Machine-learning estimates, not calculations

Task: estimate the ML-estimated r2SCAN+rVV10 result for Pm-3m ScRh3(100) on P4/nmm TaMoN(001).
Answer: work of separation 3.11 J/m²

Task: estimate the ML-estimated r2SCAN+rVV10 result for α-Ga(001)/orthorhombic zinc chloride (100) (remark: this method failed a lab check: work of separation).
Answer: work of separation 0.6 J/m²

Q: What does ML-estimated r2SCAN+rVV10 give for hexagonal nickel antimonide (10-10)/tantalum nitride (10-10) [P-62m]?
A: The work of separation is 2.51 J/m².

Task: estimate the ML-estimated r2SCAN+rVV10 result for tetragonal niobium phosphide (103)/hexagonal tantalum disilicide (10-10).
Answer: work of separation 2.76 J/m²

Task: estimate the ML-estimated r2SCAN+rVV10 result for P-6m2 WC(10-10) on P4/nmm LaOCl(001) (remark: this method failed a lab check: work of separation).
Answer: work of separation 0.28 J/m²

Task: estimate the ML-estimated r2SCAN+rVV10 result for rhombohedral RbPrSe<sub>2</sub>(10-14)/rhombohedral neodymium aluminate (10-14).
Answer: work of separation 0.79 J/m²

Task: estimate the ML-estimated r2SCAN+rVV10 result for orthorhombic iridium monosilicide (011)/hexagonal titanium(0001).
Answer: work of separation 4.69 J/m²

Q: What does ML-estimated r2SCAN+rVV10 give for cubic Pd<sub>3</sub>Sn(110)/rhombohedral sodium yttrium sulfide (0001) (remark: this method failed a lab check: work of separation)?
A: The work of separation is 0.89 J/m².